Surrogate-model predictions for possibly hypothetical materials.

At the ML model of the study of adsorption in HSE06 (starting from r2SCAN+rVV10's structures) level, the (001) surface of ZrCuSi in P4/nmm shows a ΔE_C* (HSE06) of 1.70 eV.
At the ML-r2SCAN meta-GGA level, the (112) surface of BiRu₃ in I4/mmm shows an E_ad of O using r²SCAN of 0.06 eV.
According to ML-RPBE, the (010) surface of Li₅Nb₅Rh₅Tl₂In₃ in C2 has a ΔE_ads(CO) at the RPBE level of -1.91 eV.
At the ML-RPBE level, the (010) surface of Mg₃Zn₂Ga in Cmmm shows a ΔE_ads(OH) at the RPBE level of -1.09 eV.
According to ML-r2SCAN meta-GGA, the (10-10) surface of Ti5ZnGa3 in P63/mcm has an E_ad of H using r²SCAN of -1.33 eV.
According to an ML model of the study of adsorption in HSE06 (starting from r2SCAN's structures), the (100) surface of zinc aluminate in Fd3̄m has a ΔE_F* (HSE06) of 0.99 eV.
According to ML-RPBE, the (110) surface of Ti8BCN4 in Cmcm has a ΔE_ads(CO) at the RPBE level of -2.45 eV.
At the ML-RPBE level, the (010) surface of NiIrO4 in Cmmm shows an oxygen adsorption energy calculated with the RPBE functional of 3.35 eV.
At the ML-r2SCAN meta-GGA level, the (101̄) surface of Ti₂Mo₂C₃ in C2/m shows an E_ad of C using r²SCAN of 0.93 eV.
At the ML-RPBE level, the (001) surface of Zr₃Ge₂Si in Pnma shows a nitrogen adsorption energy calculated with the RPBE functional of -0.50 eV.
At the ML-RPBE level, the (001) surface of Ti₂Ga₁₇ in P4/mmm shows a hydrogen adsorption energy calculated with the RPBE functional of 0.26 eV.
At the ML-r2SCAN meta-GGA level, the (101̄0) surface of hexagonal neodymium(III) hydroxide shows an E_ad of H using r²SCAN of 1.18 eV.
At the ML model of the study of adsorption in HSE06+D4 (starting from r2SCAN's structures) level, the (011̄2) surface of Ta₃Fe₈Ga in R3m shows an adsorption energy ΔE_H calculated with HSE06+D4 of -1.06 eV.
According to an ML model of the study of adsorption in HSE06+D4 (starting from r2SCAN+rVV10's structures), the (110) surface of HgSnAs2 in I-42d has an adsorption energy ΔE_O calculated with HSE06+D4 of 1.22 eV.
According to ML-RPBE, the (210) surface of LuFe₄Ge₂ in Pnnm has a hydrogen adsorption energy calculated with the RPBE functional of -0.65 eV.
According to ML-r2SCAN meta-GGA, the (210) surface of MnV3Ga7Ni4 in Pmn21 has a CO adsorption energy (r2SCAN) of -1.89 eV.